Output of a DFT surrogate for known or invented materials

orthorhombic TlTeF5 in Pnma, #62, at 300 K; ML-r²SCAN; lattice thermal conductivity without isotope scattering: 0.55 W m-1 K-1
Rb6PrBi3 in R-3m, temperature: 300; ML-r²SCAN; mean κ_lat at 300 K with no phonon–isotope scattering (r2SCAN phonon BTE): 0.307 W m-1 K-1